Properties predicted by machine learning for known or invented materials.

Ba₃O(112̄2) (P6₃/mcm) by ML-r²SCAN → specific surface energy 0.3 J/m2
ZnAl₂SiAs₄(1 1 0) (I4̄2m) by ML-r²SCAN → specific surface energy 0.8 J/m2
BaIr₄Sb₁₂(3 1 0) (Im3̄) by ML-r2SCAN+rVV10 → specific surface energy 1.1 J/m2
SrPtSi(112̄1) (P3̄1m) by ML-r²SCAN → specific surface energy 1.0 J/m2